| Compound | Space group | Case | Functional | Remark | Result |
|---|---|---|---|---|---|
| KScP2S7 | P2_1/c | - | ML-r²SCAN+rVV10 | - | C33 42 GPa |
| FrRbBr3 | I4/mmm | - | ML-r²SCAN with spin–orbit coupling | - | spin splitting ΔEVB 0.0 meV |
| Ca9Al6Pt2RhPb4 | P-6m2 | - | ML-r²SCAN | - | interband imaginary permittivity ε″ at 2 eV 18 |
| Sr7MgAl12O24Se2 | R3m | - | ML-HSE | - | mean atomic volume 17 A^3/atom |
| La6WO12 | R-3 | - | ML-r²SCAN | - | intensity of the strongest IR band 5246 km/mol |
| Bi3CoNb12O36 | P1 | - | ML-r²SCAN | - | saturation magnetic polarisation Js 0.04 T |
| Li2MnSnO4 | P4_1 | - | ML-r²SCAN+U and HSE06 | - | maximum shear piezoelectric coefficient d 5 pC/N |
| Na3CsTi2O6 | C2/m | - | ML-r²SCAN shifted to the HSE06 gap | - | optical birefringence (λ → ∞) 0.11 |
| Cs2Hf3O7 | Pbcm | at 300 K | ML-r²SCAN | - | percentage contribution of tunneling to thermal conductivity 10 |
| SrCaPt2Al2 | P-3m1 | - | ML-r²SCAN | - | abs. cross section per particle volume (small sphere in water, 400–700 nm) 30 μm²/μm³ |
| Pd2CrSe4 | P4122 | - | ML-r²SCAN | - | saturation magnetic polarisation Js 0.15 T |
| CaYIrSc | Amm2 | - | ML-r²SCAN | - | wavelength at the reflectance minimum 436 nm |
| Zr2Ni2GaSb | I-42d | at 300 K | ML-r²SCAN | - | median mean free path of heat-carrying phonons 49 nm |
| film of CoAl (110) on Ta2C (0001) | - | - | ML-r²SCAN+rVV10 | this method failed a lab check | contact angle 29 ° |
| Ti2Nb5Zr4 | C2/m | - | ML-r²SCAN | - | CIELAB lightness L* 80 |
| B1 KF | - | at 300 K | ML-r²SCAN | - | median τ of heat-carrying phonons 5 ps |
| Co3Pd | P6_3/mmc | - | ML-r²SCAN | - | vibrational free energy at 100 K 33 meV atom⁻¹ |
| Cs8B3AsN8 | C2/c | - | ML-r²SCAN | - | calculated density 4.2 g/cm^3 |
| KOH | P21/m | - | ML-r²SCAN | - | first-moment Debye temperature 1293 K |
| NaCuUTe3 | Cmcm | - | ML-r²SCAN+rVV10 | - | mdh* 3.3 mₑ |
| CaTiF6 | Fm-3m | - | ML-r²SCAN with spin–orbit coupling | - | valence-band spin-splitting coefficient α 0.000 eV Å |
| CsGaCl4 | Pnma | - | ML-r²SCAN | - | r2SCAN-calculated gap in the absence of spin-orbit effects 5.3 eV |
| Dy2ReB6 | Pbam | - | ML-r²SCAN | - | energy of the lowest plasmon mode 20 eV |
| BaLaCoTe3 | Pnma | at 300 K | ML-r²SCAN+rVV10 | - | percent 4-phonon contribution to τ⁻¹ of heat-carrying phonons 10 |